Estimated by a model fitted to DFT

| compound | functional | remark | separation work [J/m^2] |
|---|---|---|---|
| Ni3P (110) on top of ScPd3 (100) | ML-predicted r2SCAN+rVV10 | - | 3.25 |
| cubic ZnS (110) on top of CsPbCl3 (110) | ML-predicted r2SCAN+rVV10 | - | 0.43 |
| P-6m2 TaN(10-11) on P63/mmc Mg(0001) | ML-predicted r2SCAN+rVV10 | - | 2.58 |
| Pnma Pt2Ge3(001) on I-42d CaGeN2(100) | ML-predicted r2SCAN+rVV10 | this method failed a lab check: work of separation | 2.13 |
| MgAg (100) on top of RbO (011) | ML-predicted r2SCAN+rVV10 | this method failed a lab check: work of separation | 0.41 |
| InTe (111) on top of Pt2Si3 (0001) | ML-predicted r2SCAN+rVV10 | - | 1.46 |
| YP (100) on top of ZnTe (110) | ML-predicted r2SCAN+rVV10 | this method failed a lab check: work of separation | 0.4 |
| Nb3B4 (001) on top of BaAg5 (11-21) | ML-predicted r2SCAN+rVV10 | - | 2.5 |
| Y5Ge3 (0001) on top of RbSmSe2 (0001) | ML-predicted r2SCAN+rVV10 | this method failed a lab check: work of separation | 0.79 |
| Sb2Se3 (100) on top of AgCoO2 (10-10) | ML-predicted r2SCAN+rVV10 | - | 0.49 |
| Pt (110) on top of PtF4 (110) | ML-predicted r2SCAN+rVV10 | this method failed a lab check: work of separation | 1.48 |
| Ir3Ge7 (100) on top of Ti8C5 (01-12) | ML-predicted r2SCAN+rVV10 | - | 3.11 |